Surrogate-model predictions

We ran ML-predicted r²SCAN+rVV10 on Pb(111) on ZrO2(100) (polar orthorhombic hafnia structure) (remark: this method failed a lab check: a work of adhesion's change between two substrates) and found that its interfacial cleavage energy is 0.45 J/m².

When a Ga (111) (Cmce)/CdSe (0001)A (P6₃mc) stack is calculated with ML-predicted r²SCAN+rVV10 (remark: this method failed a lab check: work of separation), the work of separation (WoS) is 0.77 J/m².

When a Co (110) (Fm3̄m)/ZrTe₃ (101̄) (P2₁/m) stack is calculated with ML-predicted r²SCAN+rVV10, the work of separation (WoS) is 1.9 J/m².

When a NdMg₂ (110) (Fd3̄m)/MoS₂ (0001) (P6₃/mmc) stack is calculated with ML-predicted r²SCAN+rVV10 (remark: this method failed a lab check: work of separation), the work of separation (WoS) is 1.21 J/m².